Machine-learning estimates, not calculations

Sb(0001) deposited on WN(10-12) | estimated r2SCAN+rVV10 | separation work: 2.26 J m-2
P-4m2 InGaP2(100) [zincblende (110)] on I-42d CuGaSe2(101) | estimated r2SCAN+rVV10 | separation work: 0.69 J m-2
Zr(0001) on Y2SiO5(001) (X2 oxyorthosilicate structure) | estimated r2SCAN+rVV10 (remark: this method failed a lab check: a work of adhesion's change between two substrates) | ideal work of separation (W_sep): 1.71 J m-2
CoSn2(100) deposited on Cr3C(001) | estimated r2SCAN+rVV10 | separation work: 3.57 J m-2
Cr(110) coating on thortveitite-type Sc2Si2O7(110) | estimated r2SCAN+rVV10 (remark: this method failed a lab check: a work of adhesion's change between two substrates) | ideal work of separation (W_sep): 1.33 J m-2
C2/c Ta6S(10-1) on P63/mmc Ti2AlN(0001) | estimated r2SCAN+rVV10 | separation work: 4.1 J m-2
ZnAl2S4(100) deposited on CaBr2(100) | estimated r2SCAN+rVV10 | separation work: 0.73 J m-2
LiPb(10-11) deposited on LaRu2(110) | estimated r2SCAN+rVV10 | separation work: 2.17 J m-2
Ibam SiSe2(010) on R-3m CuAlO2(01-12) | estimated r2SCAN+rVV10 | separation work: 0.41 J m-2
La(001) on GeO2(110) (rutile structure) | estimated r2SCAN+rVV10 (remark: this method failed a lab check: a work of adhesion's change between two substrates) | ideal work of separation (W_sep): 2.62 J m-2
Ti3AlN(111) deposited on Mo(111) | estimated r2SCAN+rVV10 | separation work: 4.43 J m-2
R32 Ni3S2(10-11) on Fd-3m Pd13Te3(100) | estimated r2SCAN+rVV10 | separation work: 2.16 J m-2
P63/mcm Hf5Si3(0001) on R-3m As(0001) | estimated r2SCAN+rVV10 | separation work: 2.88 J m-2
Co2Si(100) deposited on TaB(010) | estimated r2SCAN+rVV10 | separation work: 6.43 J m-2
Rh(100) deposited on MgAu(100) | estimated r2SCAN+rVV10 | separation work: 3.69 J m-2
TbMg(110) deposited on GaSb(110) | estimated r2SCAN+rVV10 (remark: this method failed a lab check: work of separation) | separation work: 1.73 J m-2